Surrogate-model predictions

ML-predicted r2SCAN+rVV10 predicts that P21/c TaON(100) on Fm-3m CdF2(110) has an ideal work of separation (W_sep) of 1.36 J/m².
ML-predicted r2SCAN+rVV10 gives hexagonal PtSn(10-10)/cubic TiN(100) an ideal work of separation (W_sep) of 1.06 J/m².
ML-predicted r2SCAN+rVV10 gives cubic Co2FeSi(100)/orthorhombic LaYO3(100) (remark: this method failed a lab check: work of separation) an ideal work of separation (W_sep) of 1.87 J/m².
ML-predicted r2SCAN+rVV10 predicts that orthorhombic Sr2Sn(100)/trigonal SiO2(10-10) has an ideal work of separation (W_sep) of 2.48 J/m².
ML-predicted r2SCAN+rVV10 gives cubic Fe4N(100)/rhombohedral SnSb2Te4(0001) (remark: this method failed a lab check: work of separation) an ideal work of separation (W_sep) of 1.88 J/m².
ML-predicted r2SCAN+rVV10 gives trigonal CaMg2Sb2(0001)/orthorhombic Bi2O2S(021) an ideal work of separation (W_sep) of 0.93 J/m².
ML-predicted r2SCAN+rVV10 predicts that cubic RuAl(110)/tetragonal BaTiO3(210) (remark: this method failed a lab check: work of separation) has an ideal work of separation (W_sep) of 1.75 J/m².
ML-predicted r2SCAN+rVV10 gives Pm-3m PaIr3(100) on P4/nmm SrHBr(001) (remark: this method failed a lab check: work of separation) an ideal work of separation (W_sep) of 0.9 J/m².
ML-predicted r2SCAN+rVV10 predicts that orthorhombic TaIrTe4(001)/hexagonal LaCu2(10-10) has an ideal work of separation (W_sep) of 1.33 J/m².
ML-predicted r2SCAN+rVV10 predicts that tetragonal Nb5Se4(110)/tetragonal Na2HgO2(110) (remark: this method failed a lab check: work of separation) has an ideal work of separation (W_sep) of 1.05 J/m².
ML-predicted r2SCAN+rVV10 predicts that cubic HoHg(110)/cubic SiC2N4(110) (remark: this method failed a lab check: work of separation) has an ideal work of separation (W_sep) of 1.42 J/m².
ML-predicted r2SCAN+rVV10 predicts that hexagonal TaB2(0001)/trigonal Ta2N(11-2-1) has an ideal work of separation (W_sep) of 5.33 J/m².
ML-predicted r2SCAN+rVV10 gives tetragonal HfO2(001)/cubic NaI(100) an ideal work of separation (W_sep) of 0.34 J/m².
ML-predicted r2SCAN+rVV10 gives cubic VRh3(100)/orthorhombic Sr2In2O5(100) (remark: this method failed a lab check: work of separation) an ideal work of separation (W_sep) of 2.83 J/m².
ML-predicted r2SCAN+rVV10 predicts that rhombohedral KLaO2(10-14)/cubic HfO2(110) has an ideal work of separation (W_sep) of 1.74 J/m².
ML-predicted r2SCAN+rVV10 gives Fm-3m HgF2(111) on Cmcm DyCl3(021) an ideal work of separation (W_sep) of 0.49 J/m².
ML-predicted r2SCAN+rVV10 gives I4/mmm ZrAl3(001) on P63/mmc Ru(10-11) an ideal work of separation (W_sep) of 4.98 J/m².
ML-predicted r2SCAN+rVV10 gives AgMg(110) on BaO(001) (rock salt structure) (remark: this method failed a lab check: a work of adhesion's change between two substrates) a separation work of 0.84 J/m².
ML-predicted r2SCAN+rVV10 predicts that hexagonal Ti(10-11)/monoclinic SnNb2O6(100) (remark: this method failed a lab check: work of separation) has an ideal work of separation (W_sep) of 2.52 J/m².
ML-predicted r2SCAN+rVV10 gives hexagonal Hf(0001)/orthorhombic Cu2GeTe3(101) an ideal work of separation (W_sep) of 2.5 J/m².
ML-predicted r2SCAN+rVV10 predicts that rhombohedral RbTmS2(0001)/monoclinic Zn3Mo2O9(001) has an ideal work of separation (W_sep) of 0.5 J/m².
ML-predicted r2SCAN+rVV10 gives cubic TbMg(100)/tetragonal MnPt(110) an ideal work of separation (W_sep) of 3.4 J/m².
ML-predicted r2SCAN+rVV10 gives P4/nmm AcOBr(001) on Fm-3m SnF3(100) an ideal work of separation (W_sep) of 0.53 J/m².
ML-predicted r2SCAN+rVV10 gives rhombohedral NiS(11-20)/cubic YRh2(100) an ideal work of separation (W_sep) of 3.35 J/m².
ML-predicted r2SCAN+rVV10 predicts that tetragonal BaTiO3(100)/tetragonal Ba2ZrS4(101) has an ideal work of separation (W_sep) of 0.83 J/m².
ML-predicted r2SCAN+rVV10 predicts that orthorhombic Pd7Se4(010)/orthorhombic BaTiO3(100) (remark: this method failed a lab check: work of separation) has an ideal work of separation (W_sep) of 1.1 J/m².
ML-predicted r2SCAN+rVV10 gives cubic LiZn(110)/hexagonal SrAs(10-10) (remark: this method failed a lab check: work of separation) an ideal work of separation (W_sep) of 1.27 J/m².
ML-predicted r2SCAN+rVV10 gives cubic Ag(110)/tetragonal CaZnF4(101) (remark: this method failed a lab check: work of separation) an ideal work of separation (W_sep) of 0.68 J/m².
ML-predicted r2SCAN+rVV10 gives tetragonal Rb2CaH4(001)/cubic CdSe(100) an ideal work of separation (W_sep) of 0.56 J/m².
ML-predicted r2SCAN+rVV10 predicts that orthorhombic CaAg(111)/hexagonal NbSi2(10-11) has an ideal work of separation (W_sep) of 2.01 J/m².
ML-predicted r2SCAN+rVV10 gives trigonal Ag2F(01-11)/monoclinic Ni5Ge3(110) an ideal work of separation (W_sep) of 1.66 J/m².
ML-predicted r2SCAN+rVV10 predicts that hexagonal MoP(0001)/cubic PdGa(110) has an ideal work of separation (W_sep) of 4.01 J/m².